Approximate values from a learned model for real and hypothetical materials:

Formula; Space group; Theory; Result
Y7ScAl8Pd16; Fmm2, no. 42; ML-DFT-r2SCAN; magnetic moment per atom 0.000 μ_B/atom
In0.25Al0.1875Ga0.5625As/GaAs0.8125P0.1875 on GaAs(001); -; ML-HSE06 + spin-orbit coupling; estimated band gap Eg of the first layer 1.27 eV
TlCu7Se4; P31m, no. 157; ML-DFT-r2SCAN; hole effective mass along the c axis 2.45 m0
PtAg4Au3; C2/m, no. 12; ML-DFT-r2SCAN; elastic constant C33 181 GPa